Properties predicted by machine learning for known or invented materials:

We ran ML-PBEsol on Hf5Se4S (I4/m) and found that its incompressibility is 128 GPa.
We ran ML-r2SCAN on tetragonal WNb₃In₃RbO₁₂ (P4/mmm) and found that its incompressibility is 174 GPa.
We ran ML-r2SCAN+rVV10 on orthorhombic Rb₄P₂₁I (Cmcm) and found that its average electron effective mass is 1.07 m_e.
We ran ML-r2SCAN on amorphous Si₂₁.₈Al₁₆.₄O₄₈.₈N₁₃ (remark: a learned potential made the glass) and found that its E_form is -2.54 eV per atom.
We ran ML-r2SCAN on cubic TiIn₃LiS₄ (P-43m) and found that its estimated Eg is 1.68 eV.
When Cu(111) [Fm-3m] on Ba₂ZrO₄(001) [I4/mmm] is calculated with ML-r2SCAN+rVV10 (remark: this method failed a lab check), the W_sep is 0.84 J/m^2.
We ran ML-r2SCAN on a film of ScIn₃ on ZnO(10-10) and found that its interface energy per unit area is -2.24 J/m^2.
We ran ML-r2SCANh on GdGa2Re3P2O20 (Pmm2) and found that its ε∞ is 2.93.